Approximate values from a learned model for real and hypothetical materials (not first-principles results).

Task: estimate the ML-r²SCAN result for La2ONBr [C2/m].
Answer: hole mass 3.9 m_e

Task: estimate the ML-r²SCAN result for hexagonal Mg2Cu3Ga [P6_3/mmc].
Answer: plasma frequency 5.56 eV

Q: What does ML-r2SCAN+rVV10 give for the tetragonal zirconia-type ZrO2 (001)/Al (001) interface (remark: this method failed a lab check)?
A: The work of separation is 1.20 J/m².

Q: What does ML-r2SCAN+rVV10 give for monoclinic Y4ScO [P2/m]?
A: The energy of formation is -0.98 eV/atom.

Task: estimate the ML-HSE result for CdAl2SeS3 [Imm2].
Answer: estimated band gap 3.18 eV

Task: estimate the ML-r2SCAN with HSE06 band edges result for Mg_Gd in rocksalt GdN (in the growth environment that most promotes this defect) (remark: further charges may be stable).
Answer: formation energy with Fermi level in mid gap 1.44 eV

Task: estimate the ML-r2SCAN+rVV10 with HSE06 band edges result for the tetragonal LiOH (001)/α-SeO2 (100) interface.
Answer: valence offset (film less substrate) 2.99 eV

Q: What does ML-r2SCAN+rVV10 give for Mg (0001)/1L-BiOCl?
A: The unrelaxed work of separation is 0.33 J/m².

Task: estimate the ML-r2SCAN+rVV10 result for TlBr2F [Immm].
Answer: hole mass 1.35 m_e

Task: estimate the ML-r2SCAN+U+rVV10 result for tetragonal Tl2VF2Cl4 [I4/mmm].
Answer: energy of formation -1.77 eV/atom

Q: What does ML-r2SCAN+rVV10 with HSE06 band edges give for a fcc Pd (111)/cubic InSb (110) stack (remark: this method failed a lab check)?
A: The electron barrier is -0.23 eV.

Task: estimate the ML-HSE result for monoclinic Cu2Sr3(O2)4 [C2/m].
Answer: estimated band gap 1.54 eV